Estimated by a model fitted to DFT

Crystal, Space group, Case, Method, Result
bixbyite Y2O3, -, interstitially diffusing As [+1], ML-predicted r2SCAN, diffusion barrier 1.06 eV
LiTaO3, R3c, "B atom at an interstitial site, q = +1, rhombohedral", ML-predicted r2SCAN, rate-limiting migration barrier 1.09 eV
BN, P63/mmc, "diffusing Lu interstitials, q = +3, hexagonal", surrogate HSE06, diffusion barrier 0.81 eV
Cu2O, Pn-3m, "migration of interstitial F, cuprite, charge +1", ML-estimated r2SCAN, rate-limiting migration barrier 0.86 eV
rhombohedral YOF, -, Ta_Y-V_Y pair in the -1 charge state, ML-r2SCAN, migration barrier 3.41 eV
CdTe, F-43m, "Nb migration by the vacancy mechanism, zinc-blende, on Cd's site, paired with a vacancy of Cd, charge -2", surrogate HSE06, rate-limiting migration barrier 1.44 eV
WS2, P63/mmc, "vanadium migration by the interstitial mechanism, bulk 2H, charge +1", estimated r²SCAN, migration barrier 1.22 eV
InGaZnO4, -, "interstitial Te atoms with charge +2, ordered crystalline", estimated r2SCAN, migration barrier 1.12 eV
SnO2, P42/mnm, "-1 state of substitutional Re on the Sn sublattice diffusing with a Sn vacancy, rutile", ML-r2SCAN, migration energy 3.87 eV
ZrO2, -, "-2 state of C_O–V_O pair, monoclinic", surrogate r2SCAN, migration barrier 2.95 eV
rock-salt TaC, -, Ga_C–V_C pair, ML-predicted r2SCAN, migration enthalpy 4.26 eV
MgO, Fm-3m, "P_int [+1], rock-salt", ML-predicted r2SCAN, kinetic barrier to long-range diffusion 1.31 eV
zinc-blende BAs, -, interstitial Mn atoms with charge 0, ML-r2SCAN, rate-limiting migration barrier 1.91 eV
Si2N2O, -, "Cu interstitial [-1], orthorhombic", ML-predicted r2SCAN, migration barrier 0.42 eV
GeO2, -, "Cr interstitial in charge state +3, rutile", surrogate r2SCAN, migration enthalpy 1.49 eV
C, Fd-3m, "Nb on C moving with a neighbouring V_C, q = -1, diamond-cubic", surrogate r2SCAN, energy barrier for diffusion (excluding formation) 8.83 eV
HfO2, -, "diffusing I interstitials carrying total charge +1, polar orthorhombic", ML-HSE06, energy barrier for diffusion (excluding formation) 1.26 eV
orthorhombic YF3, -, +1 state of Ni_i, ML-predicted r2SCAN, migration energy 1.19 eV
bcc Ta, -, Ca substituting Ta and migrating via a Ta vacancy, ML-predicted r2SCAN, rate-limiting migration barrier 1.02 eV
Si, Fd-3m, "vacancy-assisted Hf on Si sites (with V_Si) carrying total charge +1, diamond-cubic", surrogate r2SCAN, diffusion barrier 2.53 eV
zinc-blende AlAs, -, Si interstitial in the 0 charge state, surrogate r2SCAN, migration enthalpy 0.92 eV
bulk 2H-MoS2, -, +4 state of W_i, surrogate r2SCAN, energy barrier for diffusion (excluding formation) 1.48 eV
AlN, P63mc, "vacancy-mediated Cl diffusion, wurtzite, on N's site, paired with a vacancy of N, charge +3", estimated r2SCAN, activation energy for migration 4.56 eV
Au, -, "mobile interstitial He, fcc", surrogate r2SCAN, migration energy 0.13 eV
TiO2, -, "+2 state of W(i), anatase", ML-predicted r2SCAN, migration enthalpy 1.73 eV
NiSi, Pnma, "lithium hopping via vacancies, orthorhombic, on Si's site, paired with a vacancy of Si", surrogate r2SCAN, migration energy 1.65 eV
wurtzite BeO, -, "Mo on interstitial sites, q = +4", ML-predicted r2SCAN, activation energy for migration 2.79 eV
ZnTe, F-43m, "-3 state of vacancy-mediated Mn_Zn (V_Zn partner), zinc-blende", surrogate r2SCAN, hopping barrier for long-range diffusion 1.32 eV
Sc2O3, Ia-3, "vanadium migration by the interstitial mechanism, bixbyite, charge +2", ML-predicted HSE06, migration barrier 2.11 eV
Ni, Fm-3m, "vacancy-mediated Sc_Ni (V_Ni partner), fcc", ML-predicted r2SCAN, kinetic barrier to long-range diffusion 1.34 eV
litharge-type SnO, -, Pd interstitial carrying total charge +2, ML-r2SCAN, kinetic barrier to long-range diffusion 0.88 eV
"zircon, ZrSiO4", -, As on interstitial sites carrying total charge -1, ML-r2SCAN, rate-limiting migration barrier 0.7 eV